Provenance: each value below was estimated by a machine-learned model emulating the named method, and none was calculated or measured. Some random noise has been added.

The estimated HSE06 result for the interstitial binding energy (relative to the existing neutral cluster and a distant neutral interstitial, positive if bound) of the vacancy-centred SeV cluster in diamond cubic Si (Fd-3m) after capturing chromium at an interstitial site is 2.47 eV.
The entry for cobalt at an interstitial site held at a vacant site bordered by four In in substitutional positions in diamond-cubic germanium records the estimated HSE06 sequential binding energy (energy with which the preformed neutral cluster holds one further neutral interstitial) as about 1.4 eV.
Based on estimated HSE06, the pair binding energy for neutral defects (energy released on pairing) for tantalum in an interstitial position complexed with hydrogen on the silicon site in zincblende SiGe (compositionally ordered alloy) is estimated at 2.7 eV.
The value we adopt for the estimated HSE06 binding energy E_b (neutral defects, positive means attraction) of Ba on Ge's site next to interstitial Fe in zinc-blende SiGe (F-43m, an ordered alloy) is 2.49 eV.
In estimated HSE06, the pairing energy (isolated defects minus complex) for neutral defects associated with the Pt$_{\mathrm{i}}$-H$_{\mathrm{i}}$ associate in germanium is about 1.4 eV.
Checked the estimated HSE06 binding energy (positive if they attract) (between neutral defects) for a Sc–Ag defect pair (Sc(Si)–Ag(Si)) in zinc-blende Si0.5Ge0.5 (alloy with ordered site occupancy) and got 1.1 eV.
Question: For the Mg_{Si}–Zn_{Ge} center in zinc blende SiGe (long-range-ordered alloy), what is the complex binding energy (neutral pair from neutral constituents, energy released on pairing) in estimated HSE06? Answer: 1.1 eV.
Method: estimated HSE06; property: neutral-interstitial binding energy; structure: the complex formed when a single iron interstitial joins a vacant site bordered by three N in substitutional positions in diamond-cubic Ge (Fd3̄m, #227); value: 1.8 eV.
Q: What is the estimated HSE06 pair binding energy for neutral pair from neutral constituents (positive if bound) for the Al interstitial next to a Co-for-Ge substitution (Alᵢ–Co(Ge)) in zinc-blende Si₀.₅Ge₀.₅ (an ordered alloy)? A: about 2.5 eV.
For substitutional S complexed with substitutional Bi (SGe–BiGe) in germanium (Ge), the binding energy of the complex (energy released on pairing) for neutral defects at the estimated HSE06 level of theory is 1.6 eV.
The E_bind (positive if bound) for neutral pair from neutral constituents that estimated HSE06 assigns to the Na-Au pair (Na_Si–Au_Si) in diamond cubic elemental silicon (Fd3̄m, #227) is 1.45 eV.
